# A fitted model's guesses for materials that may not exist (not simulated directly)

Hf3Si4AsTe [Pmmn]
functional: ML-r²SCAN
reflectance (650 nm): 47.7 %

Y6Pd2Si [Immm]
functional: ML-r²SCAN
resistivity times mean free path along best axis: 34.7 ×10⁻¹⁶ Ω m²

Ta3SeI3Cl4 [P3m1]
functional: ML-r2SCAN+rVV10 shifted to the HSE06 gap
birefringence at 589 nm: 0.51

Sc2HfTi3 [Immm]
functional: ML-r²SCAN
elastic constant (C11): 133 GPa

Sr2Cu2InF12 [P-1]
functional: ML-r²SCAN
estimated least direct gap slope with log volume: 0.50 eV

CsScZnSe3 [Cmcm]
functional: ML-HSE
reflectance below the gap: 0.158

SrSnB [C2/m]
functional: ML-r²SCAN
interband ε2 (1 eV): 11.6

V4YMnC2 [P-6m2]
functional: ML-r²SCAN
reflectance (550 nm): 52.8 %

YTeBr [Pmmn]
functional: ML-r2SCAN+rVV10
hole density of states mass: 0.91 m_e

C24H24MnN6O10 [P-1]
functional: ML-r2SCAN+rVV10
estimated least direct gap slope with log volume: 2.14 eV

YCu2Si5Pd2 [R-3m]
functional: ML-r²SCAN
resistivity times mean free path: 19.6 ×10⁻¹⁶ Ω m²

Zn5Ga2 [I4/mmm]
functional: ML-r²SCAN
elastic constant (C11): 97 GPa

GaAlSb2 [R3m], C on Sb's site, in the growth that favours it most
functional: ML-r2SCAN+rVV10 with HSE06 band edges
remark: further charges may be stable
formation energy with Fermi level at valence band top (charge -1): 2.22 eV

ScZn2 [Fd-3m]
functional: ML-r²SCAN
net moment: 0.121 μB/atom

SiPd2Cu [P4/mmm]
functional: ML-r²SCAN
elastic constant (C66): 58.7 GPa

Sr2LaAg6 [P6/mmm]
functional: ML-r²SCAN
density: 6.89 g/cm³